These calculated values have been blurred a little, so none is exact

compound  case  theory  remark  binding energy (positive if they attract) (Fermi level at mid-gap) [eV]
wurtzite ZnO  V_O vacancy next to a H_i interstitial  approximate HSE06  the atom fills the vacancy  0.35